Surrogate-model predictions.

[an ML model of the study of a defect (r2SCAN, against HSE06's band edges)] monoclinic BeCN2 [P2_1/c, No. 14], H in an interstitial position (remark: further charges may be stable): ΔHf of the defect at EF = E_VBM + Eg/2 in its most favorable growth limit = 1.73 eV
[ML-r2SCAN with HSE06 band edges] orthorhombic MgTi2O5 (magnesium dititanate) [Cmcm, No. 63], Ti interstitial, under the most favorable growth conditions for the defect (remark: further charges may be stable): formation energy (EF = Eg/2) = -2.72 eV
[ML-r2SCAN with HSE06 band edges] La4Ge2O7Se3 [I41/amd], Se on Ge's site, in the growth that favours it most (remark: further charges may be stable): formation energy (EF = Eg/2) = 3.43 eV
[ML-r2SCAN with HSE06 band edges] orthorhombic Sr2Ge (distrontium germanide) [Pnma, No. 62], Li dopant on a Sr site, under the most favorable growth conditions for the defect (remark: further charges may be stable): formation energy (EF = Eg/2) = 0.45 eV
[an ML model of the study of a defect (r2SCAN, against HSE06's band edges)] orthorhombic Hf2Ti3GeO12 [Cmm2, No. 35], Tl dopant on a Ti site (remark: further charges may be stable): ΔHf of the defect at EF = E_VBM + Eg/2 in its most favorable growth limit = 2.07 eV
[ML-r2SCAN with HSE06 band edges] triclinic RbGeTaS5 [P-1, No. 2], Ba dopant on a Rb site, under the most favorable growth conditions for the defect (remark: further charges may be stable): formation energy (EF = Eg/2) = -0.29 eV
[ML-r2SCAN with HSE06 band edges] hexagonal Tb3CuBaS7 [P6_3, No. 173], K dopant on a Ba site, under the most favorable growth conditions for the defect (remark: further charges may be stable): formation energy (EF = Eg/2) = 0.21 eV
[an ML model of the study of a defect (r2SCAN, against HSE06's band edges, with one trapped carrier's self-interaction removed)] In2WO6 [P212121], interstitial Be (remark: further charges may be stable): ΔHf of the defect at EF = E_VBM + Eg/2 in its most favorable growth limit = -0.98 eV
[ML-r2SCAN with HSE06 band edges] monoclinic Sr12Ta2Nb4O27 [P2_1/c, No. 14], O interstitial, under the most favorable growth conditions for the defect (remark: further charges may be stable): formation energy (EF = Eg/2) = 1.32 eV
[ML-r2SCAN with HSE06 band edges] BaGa(BO3)F2 [P63/m], Se on F's site, in the growth that favours it most (remark: further charges may be stable): formation energy (EF = Eg/2) = 2.65 eV
[ML-r2SCAN with HSE06 band edges] ZnSc3GaAl2O10 [C2/c], O vacancy, in the growth that favours it most (remark: further charges may be stable): formation energy (EF = Eg/2) = 1.78 eV
[ML-r2SCAN with HSE06 band edges] trigonal Sr3ZnNb2O9 (strontium zinc niobate) [P-3m1, No. 164], Li dopant on a Zn site, under the most favorable growth conditions for the defect (remark: further charges may be stable): formation energy (EF = Eg/2) = -0.30 eV